Estimates only: a machine-learned model predicted what each named method would give, and no value below is a calculation or measurement. Some random noise has been added.

Density functional theory with ML-estimated r²SCAN puts the separation energy per unit area (after relaxation, impurity kept on the side that minimizes the energy) for a film of scandium(0001) on vanadium monoboride (111) (CrB structure) with 3.4 chlorine atoms per square nanometre at the interface (remark: not checked against measurements) at 2.79 J m-2.
If ML-estimated r2SCAN+rVV10 is used for an interface holding 11.9 nitrogen atoms per square nanometre between antimony(0001) and tungsten dioxide (111) (tugarinovite structure) (remark: this method has passed no lab check, and failed one on pairs that react), the resulting separation energy per unit area (after relaxation, impurity kept on the side that minimizes the energy) is 0.3 J m-2.
With ML-estimated r2SCAN+rVV10, the work of separation (relaxed, with the impurity staying on whichever surface gives the lower energy) for the cerium(111)/titanium disilicide (111) (C54 structure) interface after the addition of chlorine at an areal density of 6.7 nm^-2 (remark: this method has passed no lab check, and failed one on pairs that react) is 1.6 J m-2.
Here the relaxed separation work for the platinum(001)/O-terminated PdCoO2(0001) (delafossite structure) boundary decorated with sulfur at a coverage of 0.36 ML (remark: not checked against measurements) is given by ML-estimated r²SCAN as 0.06 J m-2.
For a system consisting of the (Na_Ge–Auᵢ) defect complex in diamond-cubic germanium (Fd3̄m, #227), the ML-estimated HSE binding energy (positive if they attract) (between neutral defects) is 2.9 eV.
Method: ML-estimated HSE; property: binding energy E_b (neutral pair from neutral constituents, positive if bound); structure: the zinc-sulfur pair (ZnW–SSe) in 2H-WSe2 (#194); value: 0.9 eV.
Based on ML-estimated r2SCAN+rVV10, the relaxed separation work for a layer of gold(111) on a substrate of BaO-terminated barium zirconate (001) (cubic perovskite structure) with aluminum at 0.38 monolayer coverage sandwiched between them (remark: this method failed a lab check: a work of adhesion's change between two substrates) is estimated at 1.8 J m-2.
Going by ML-estimated r²SCAN, the best-site segregation energy (interface minus semiconductor interior) for the Co_i defect at an interface site in the potassium/SiGe(110) stack (remark: an idealized interface) should be -1.3 eV.
The table lists the ML-estimated HSE binding energy of the complex (neutral defects, energy released on pairing) for a vacancy of Zn next to interstitial Ti in zinc-blende ZnSe (F-43m) as 5.2 eV.
System: Br_O-Znᵢ in bixbyite In₂O₃; functional: ML-estimated HSE; complex binding energy for neutral pair from neutral constituents (energy released on pairing): -0.80 eV.
Using ML-estimated HSE, we find that the E_bind for neutral defects (energy cost of separating the pair) for an interstitial Pd atom paired with Si on a lattice site in diamond-cubic Ge (Fd-3m, No. 227) is about 0.3 eV.
In the ML-estimated HSE description of the Au–Ba complex (Au(i)–Ba(Ge)) in zinc-blende SiGe (chemically ordered alloy), the binding energy (positive if they attract) (between neutral defects) is about 2.41 eV.
